amorphous silicon lanthanum boron oxynitride (La/(Si+La+B) = 0.26, B/(Si+La+B) = 0.14, N/(N+O) = 0.12) was studied in ML-r2SCAN meta-GGA (remark: a learned potential made the glass), where its static dielectric constant equals 9.4.
glassy B0.63Si0.37O1.538N0.098 was studied in ML-r2SCAN meta-GGA (remark: a learned potential made the glass), where its static dielectric constant equals 3.68.
Within ML-r2SCAN meta-GGA, glassy 45.5ZrO2·34.7HfO2·11.4Sc2O3·8.4Ta2O5 (remark: a learned potential made the glass) is found to have a static dielectric constant of 21.4.
glassy Si0.97Al0.03O1.419N0.377 was studied in ML-r2SCAN meta-GGA (remark: a learned potential made the glass), where its static dielectric constant equals 4.74.